formula, space group, functional, colour parameter L*
GdMnSi, P4/nmm, ML-r2SCAN, 75
BaPt2Si, Pnma, ML-r2SCAN, 75
Sr2PdGe, Fm-3m, ML-r2SCAN, 74
VHfAl2Ge2, P3m1, ML-r2SCAN, 77
ScMo2Sb2, P4/mbm, ML-r2SCAN, 76
SrIrO3, Cmmm, ML-r2SCAN, 50
Ho2B6AsRu2, Pbam, ML-r2SCAN, 73
Ti3W5Ir2, P4/mmm, ML-r2SCAN, 81
Ti4B3N, Pm-3m, ML-r2SCAN, 77
Zr2P2TeNi, Imm2, ML-r2SCAN, 72
Sc5MgOs4, P4/m, ML-r2SCAN, 74
Ca2AgGe, P21/m, ML-r2SCAN, 78
ScNi4Ge2, R-3m, ML-r2SCAN, 77
Ni4MnAl, C2/m, ML-r2SCAN, 80
CrWSeTe3, Pm, ML-r2SCAN+rVV10, 68
EuScGe, I4/mmm, ML-r2SCAN, 73
MgTi2CuO, P1, ML-r2SCAN, 77
BaCrS3, P63/mmc, ML-r2SCAN, 54
Ba4ZnSb3O12, Im-3m, ML-r2SCAN, 36
ScZr4Ru, C2/m, ML-r2SCAN, 80
SrZn4Ga2, P42/mnm, ML-r2SCAN, 86
Ba3MgIn2, P4/mmm, ML-r2SCAN, 82
Zr12Ti10ZnGa, Cmcm, ML-r2SCAN, 80
H5Cu6Au, Immm, ML-r2SCAN, 76
Ca2Al3Au2, C2/m, ML-r2SCAN, 81
Sr5Ag, P4/mmm, ML-r2SCAN, 86
Ba2Ge, P4/nmm, ML-r2SCAN, 73
Sr2Mg4Co5Rh, P-1, ML-r2SCAN, 79
LaFe3Ag8Se, I4/mmm, ML-r2SCAN, 78
La2InNi3Pd5Rh4, P42/nnm, ML-r2SCAN, 81
Sr3Ir7Zn2, R-3m, ML-r2SCAN, 85
AgPtCuGa, F-43m, ML-r2SCAN, 83